Properties predicted by machine learning (not calculations).

formula; space group; theory; interband ε_2 at 0.75 eV
YRh2Zn2; P4/mbm; ML-DFT (r2SCAN); 26.2